Estimates, from a fitted model

For each compound: ML-estimated lattice constant c [nm]; ML-estimated enthalpy of formation from the elements [eV/at.]; ML-estimated elastic modulus E [GPa]
Eu7Co3 (P63mc): 0.731 -0.08 25.7
LaAl2P2 (I4/mmm): 1.543 -0.99 103
CeTaFe11 (I4/mmm): 0.616 -0.06 185
KInO2 (P41212): 1.177 -1.85 96
NdNiAsO (P4/nmm): 0.834 -1.95 110
TbNi0.74Bi1.5Sb0.4 (P4/nmm): 1.014 -0.65 83
Li3NaP2O6F2 (P-3m1): 0.668 -2.76 70
TbNb6Si6 (P6/mmm): 0.688 -0.68 281
LiIn4Zn2H13 (P63/mmc): 0.985 0.06 26.8